Surrogate-model predictions

We ran ML-predicted HSE06 on S on O's site next to Si on O's site in α-Al2O3 in R-3c (remark: shallow levels aren't counted) and found that its (+/2+) defect level above the top of the valence band is 3.28 eV.
We ran ML-HSE06 on W on Ga's site next to a vacancy of Ga in wurtzite GaN in P63mc (remark: shallow levels aren't counted) and found that its (0/+) defect level above the top of the valence band is 1.14 eV.
We ran ML-estimated HSE06 on the C_Hf-K_i associate in monoclinic hafnium oxide (remark: shallow levels aren't counted) and found that its (+/2+) defect level above the top of the valence band is 0.59 eV.
We ran estimated HSE06 on the Ga_C-Sr_Si associate in 4H-silicon carbide in P6_3mc (remark: shallow levels aren't counted) and found that its (-/0) defect level above the top of the valence band is 1.51 eV.